Machine-learned estimates follow: all values approximate what the named method would give, and none is a calculation or measurement. Some random noise has been added.

The table lists the ML-predicted r2SCAN interfacial work of separation for CuAu(101)/rock salt-type TaC(001) with P at a dose of 3.8e14 cm^-2 between film and substrate (remark: not checked against measurements) as about 1.1 J/m2.
In ML-predicted HSE06, the pair binding energy (energy of the isolated neutral defects minus that of the neutral pair) associated with the 1NN complex of interstitial Ag with C on the Sb sublattice in GaSb is 0.74 eV.
Checked the ML-predicted r2SCAN interfacial dopant segregation energy for the HfRu/Si(001) heterointerface hosting N on the Si sublattice (remark: an idealized interface) and got -2.01 eV.
The ML-predicted HSE06 number for the trap binding energy (last interstitial only, all species neutral, positive if trapped) of Si containing one Cl atom in an interstitial position attached to a dopant-vacancy complex of composition Bi3V is 2.33 eV.
With ML-predicted r2SCAN, the work of separation (relaxed, with the impurity staying on whichever surface gives the lower energy) for Na(110) on TaN-ended ε-TaN-type TaN(0001) with Mg at a dose of 8.6e14 cm^-2 between them (remark: not checked against measurements) is about 0.95 J/m².
If you need the work of adhesion (energy per area to part the interface into relaxed surfaces, leaving the impurity where the energy is lower) for the Ag(001)/Ta-ended 211 MAX-type Ta2AlC(0001) boundary decorated with Si at a dose of 2.0e14 cm^-2 (remark: not checked against measurements), ML-predicted r2SCAN gives about 2.61 J/m2.
For the segregation energy (final minus initial energy as the dopant leaves the semiconductor interior for the best interface site) for substitutional Ga on the Si site in the interfacial region of YRh/Si(111) (remark: an idealized interface), the ML-predicted r2SCAN value is -0.73 eV.
In ML-predicted r2SCAN, the segregation energy (final minus initial energy as the dopant leaves the semiconductor interior for the best interface site) associated with Zr2Rh on Ge(111) with the Pd interstitial at the interface (remark: an idealized interface) is -2.07 eV.
Density functional theory with ML-predicted r2SCAN puts the segregation energy (dopant energy at the best interface site minus that inside the semiconductor) for IrGe on Si(111) with Ge on a host lattice site at the interface (remark: an idealized interface) at 0.18 eV.
Note that the ML-predicted r2SCAN interface segregation energy for a single P atom replacing Ge at the interface of Ge(110) with an overlayer of Y3Si5 (remark: an idealized interface) is about -1.4 eV.
Next is Bi at a site normally held by Si at the Sc (hcp)/SiGe(001) interface (remark: an idealized interface), where ML-predicted r2SCAN puts the segregation energy (negative when the best interface site is more stable than a site inside the semiconductor) at -0.7 eV.
The short answer is that the ML-predicted r2SCAN work of separation for the Ir(111)/wolframite-type MgWO4(010) stack with 0.70 ML of H between the layers (remark: not checked against measurements) is 0.05 J/m2.
For the pair stabilization energy (energy saved by combining two neutral defects into a neutral complex) of the nearest-neighbour pair of the F interstitial and Cu at a site normally held by Si in orthorhombic Si2N2O, ML-predicted HSE06 yields 2.1 eV.
Applied to an extra Ag atom between lattice sites trapped at a vacant O site in ZrSiO4 (I41/amd), ML-predicted HSE06 gives the neutral binding energy (referenced to the two isolated neutral defects, positive if pairing is favoured) as 3.57 eV.
At the ML-predicted HSE06 level, the defect-pair binding energy for the nearest-neighbour pair of a single As atom replacing Si and Sb on the Ge sublattice in SiGe, ordered as zinc blende (the real alloy is random) (remark: all defects neutral) is 0.6 eV.
If ML-predicted HSE06 is used for the nearest-neighbour configuration of one F atom in place of a host Si atom and a single Cr interstitial in SiGe, ordered as zinc blende (the real alloy is random), the resulting neutral-pair binding energy is about 2.25 eV.
The solute segregation energy (energy with the dopant at its preferred interface site less that with it in the semiconductor) that ML-predicted r2SCAN assigns to interstitial B at the interface that SiGe(001) forms with LaGe (relaxed from COD 7222537) (remark: an idealized interface) is about -3.0 eV.
Based on ML-predicted r2SCAN, the segregation energy (dopant energy at the best interface site minus that inside the semiconductor) for an interstitial Mo atom in the interfacial region of NbNi3/Si(111) (remark: an idealized interface) is estimated at -2.37 eV.
